Machine-learning estimates, not calculations

formula & functional & work of separation [J/m²] \\
\hline
cubic KZnF$_3$ (100) on top of tetragonal PdS (001) & ML-predicted r2SCAN+rVV10 & 0.7 \\